Approximate values: calculated results with some random noise added.

Within the approximate r2SCAN (VASP, on a learned potential's structure, cutoff ev: 450, mesh ang: 32) approximation, the grain boundary segregation energy per defect for the Cu Σ5(310) GB with S inserted into cavity 1 takes the value about -0.35 eV.
The predicted conduction-band offset (MgH₂ minus MgB₇) for the magnesium hydride (100) [P4₂/mnm]/magnesium heptaboride (011) [Imma] interface, using approximate r2SCAN+rVV10 with HSE06 band edges, is about 0.3 eV.
Q: What is the approximate r2SCAN+rVV10 with HSE06 band edges Schottky barrier height for holes for Cmcm VB(010) on R-3 Y6WO12(11-20) (remark: this method failed a lab check: a barrier's change between two metals on one substrate)? A: 3.9 eV.
In the approximate r2SCAN+rVV10 with HSE06 band edges description of the lead telluride (100) [Fm3̄m]/scandium nitride (100) [Fm3̄m] interface, the conduction-band offset (PbTe minus ScN) is about -0.64 eV.
For a defect pair of P on a lattice site and Sb on a lattice site in silicon-I, the approximate hybrid DFT (HSE06) pairing energy (positive if bound) for neutral defects is about 0.70 eV.
